Surrogate-model predictions for possibly hypothetical materials (not calculations)

With ML-r²SCAN, we obtain for a neutral missing Cu atom in Pd2CuHg2 [I4/mmm, no. 139] (under copper-rich conditions) a ΔE_f of 0.35 eV.

With ML-r²SCAN, we obtain for a neutral C vacancy in Cs3C14 [R-3] (C-rich) a ΔE_f of 2.34 eV.

Calculations on a neutral missing O atom in ZnNiAs2O7 [P21/c, no. 14] (under oxygen-rich conditions) with ML-r2SCAN+U yield a ΔE_f of 2.18 eV.

With ML-r²SCAN, we obtain for a neutral missing S atom in NaDy3S4 [Pm-3m, no. 221] (under sulfur-rich conditions) a ΔE_f of 4.99 eV.